Values estimated by a neural network for real and hypothetical materials (not first-principles results):

PtAs2 (100) (Pa-3) grown on FeSi (100) (P213)
functional: ML-r²SCAN+rVV10
remark: this method failed a lab check
ideal work of separation (W_sep): 2.7 J m-2

YbPd (110) (Pm-3m) grown on LaScO3 (100) (Pnma)
functional: ML-r²SCAN+rVV10
remark: this method failed a lab check
ideal work of separation (W_sep): 1.7 J m-2

P-3m1 Co2AlSi2(11-20) on Fm-3m ScSe(100)
functional: ML-r²SCAN+rVV10
remark: this method failed a lab check
ideal work of separation (W_sep): 1.7 J m-2

HfZrO4 (101) (P-1) [baddeleyite (-101)] grown on As2O5 (100) (P212121)
functional: ML-r²SCAN+rVV10
remark: this method failed a lab check
ideal work of separation (W_sep): 1.7 J m-2

RuO2 (110) (P42/mnm) grown on Sr4P2O (001) (I4/mmm), lattice match 2
functional: ML-r²SCAN+rVV10
remark: this method failed a lab check
ideal work of separation (W_sep): 1.7 J m-2

Ac (111) (Fm-3m) grown on BN (0001) (P63/mmc)
functional: ML-r²SCAN+rVV10
remark: this method failed a lab check
ideal work of separation (W_sep): 0.3 J m-2

FeNi3 (110) (Pm-3m) grown on InTe (110) (Fm-3m)
functional: ML-r²SCAN+rVV10
remark: this method failed a lab check
ideal work of separation (W_sep): 2.4 J m-2

Mn3Ga (001) (I4/mmm) grown on GdInO3 (10-10) (P63cm)
functional: ML-r²SCAN+rVV10
remark: this method failed a lab check
ideal work of separation (W_sep): 2.1 J m-2

TaTe2 (20-1) (C2/m) grown on RbH (100) (Fm-3m)
functional: ML-r²SCAN+rVV10
remark: this method failed a lab check
ideal work of separation (W_sep): 0.3 J m-2

V3Sb (100) (Pm-3n) grown on Nb2B3 (010) (Cmcm)
functional: ML-r²SCAN+rVV10
remark: this method failed a lab check
ideal work of separation (W_sep): 4.5 J m-2

Sr2Sn (100) (Pnma) grown on ZnSiO3 (110) (C2/c)
functional: ML-r²SCAN+rVV10
remark: this method failed a lab check
ideal work of separation (W_sep): 1.4 J m-2

MoSi2 (110) (I4/mmm) grown on RbF (100) (Fm-3m), lattice match 2
functional: ML-r²SCAN+rVV10
remark: this method failed a lab check
ideal work of separation (W_sep): 0.4 J m-2

Rb3AuO (110) (Pm-3m) grown on BaHfN2 (001) (P4/nmm)
functional: ML-r²SCAN+rVV10
remark: this method failed a lab check
ideal work of separation (W_sep): 0.6 J m-2

P4/nmm SnO(001) on I4/mcm SrS2(001)
functional: ML-r²SCAN+rVV10
remark: this method failed a lab check
ideal work of separation (W_sep): 0.6 J m-2

LaRh2 (100) (Fd-3m) grown on Ta3N5 (001) (Cmcm)
functional: ML-r²SCAN+rVV10
remark: this method failed a lab check
ideal work of separation (W_sep): 3.1 J m-2

Sb (0001) (R-3m) grown on Pr2O3 (0001) (P-3m1)
functional: ML-r²SCAN+rVV10
remark: this method failed a lab check
ideal work of separation (W_sep): 0.4 J m-2

BeSe2 (100) (Pna21) grown on TeO2 (110) (P41212), lattice match 2
functional: ML-r²SCAN+rVV10
remark: this method failed a lab check
ideal work of separation (W_sep): 0.6 J m-2

RuAl2 (111) (Fddd) grown on Au2O3 (010) (Fdd2)
functional: ML-r²SCAN+rVV10
remark: this method failed a lab check
ideal work of separation (W_sep): 5.4 J m-2

TiSi (110) (Pnma) grown on PtSb (10-10) (P63/mmc), lattice match 3
functional: ML-r²SCAN+rVV10
remark: this method failed a lab check
ideal work of separation (W_sep): 1.8 J m-2

LaOF (100) (P4/nmm) grown on Bi2Te3 (0001) (R-3m)
functional: ML-r²SCAN+rVV10
remark: this method failed a lab check
ideal work of separation (W_sep): 0.3 J m-2

SrGd2O4 (001) (Pnma) grown on GdAlO3 (100) (Pnma)
functional: ML-r²SCAN+rVV10
remark: this method failed a lab check
ideal work of separation (W_sep): 1.9 J m-2

LiI (110) (Fm-3m) grown on C (110) (Fd-3m)
functional: ML-r²SCAN+rVV10
remark: this method failed a lab check
ideal work of separation (W_sep): 0.6 J m-2

Ta2AlC (0001) (P63/mmc) grown on CaSnO3 (010) (Pnma), lattice match 2
functional: ML-r²SCAN+rVV10
remark: this method failed a lab check
ideal work of separation (W_sep): 3.9 J m-2

Pnnm Pd2B(101) on Fm-3m Al(100)
functional: ML-r²SCAN+rVV10
remark: this method failed a lab check
ideal work of separation (W_sep): 3.1 J m-2

Sb2Te (0001) (P-3m1) grown on HfIr3 (100) (Pm-3m)
functional: ML-r²SCAN+rVV10
remark: this method failed a lab check
ideal work of separation (W_sep): 2.9 J m-2

Cmcm Fe3Al2Si4(001) on P63mc BeO(10-10)
functional: ML-r²SCAN+rVV10
remark: this method failed a lab check
ideal work of separation (W_sep): 1.2 J m-2

MgAl2O4 (110) (Fd-3m) grown on ZrO2 (101) (P42/nmc)
functional: ML-r²SCAN+rVV10
remark: this method failed a lab check
ideal work of separation (W_sep): 2.1 J m-2

R-3m KBiS2(11-20) on Pmc21 ScAlN2(010) [wurtzite (10-10)], fit 2
functional: ML-r²SCAN+rVV10
remark: this method failed a lab check
ideal work of separation (W_sep): 1.3 J m-2

CoSi (110) (P213) grown on Cu3Sn (001) (Pmmn)
functional: ML-r²SCAN+rVV10
remark: this method failed a lab check
ideal work of separation (W_sep): 2.3 J m-2

SrRuO3 (010) (Pnma) grown on YInO3 (10-10) (P63cm)
functional: ML-r²SCAN+rVV10
remark: this method failed a lab check
ideal work of separation (W_sep): 2.3 J m-2

R-3m KLaO2(0001) on P21/c Ba3As14(011)
functional: ML-r²SCAN+rVV10
remark: this method failed a lab check
ideal work of separation (W_sep): 0.4 J m-2

Pm-3m SrTiO3(100) on P-4m2 InGaAs2(100) [zincblende (110)]
functional: ML-r²SCAN+rVV10
remark: this method failed a lab check
ideal work of separation (W_sep): 0.7 J m-2